# Learned estimates of DFT results for real and hypothetical materials (not first-principles results)

Ir(001) on WSi2(110) (molybdenum disilicide structure) was studied in ML-r²SCAN+rVV10 (remark: this method failed a lab check), where its W_sep equals 5.60 J/m².
Within ML-r²SCAN+rVV10, Al(111) on Si2N2O(010) (sinoite structure) (remark: this method failed a lab check) is found to have a W_sep of 1.92 J/m².
the interface between Cu(111) and scheelite-structured HfGeO₄(001) was studied in ML-r²SCAN+rVV10 (remark: this method failed a lab check), where its W_sep equals 0.81 J/m².
the interface between W(110) and orthorhombic perovskite-structured LaGaO₃(120) was studied in ML-r²SCAN+rVV10 (remark: this method failed a lab check), where its W_sep equals 2.12 J/m².
Within ML-r²SCAN+rVV10, the interface between Cu(111) and TiSi₂(111) (C49 type) (remark: this method failed a lab check) is found to have a W_sep of 2.76 J/m².
the interface between Ru(0001) and tugarinovite-structured MoO₂(100) was studied in ML-r²SCAN+rVV10 (remark: this method failed a lab check), where its W_sep equals 2.21 J/m².
Within ML-r²SCAN+rVV10, Tl(0001) on WSi2(001) (molybdenum disilicide structure) (remark: this method failed a lab check) is found to have a W_sep of 1.42 J/m².
the interface between La(001) and Hf-terminated orthorhombic perovskite-structured SrHfO₃(101) was studied in ML-r²SCAN+rVV10 (remark: this method failed a lab check), where its W_sep equals 1.69 J/m².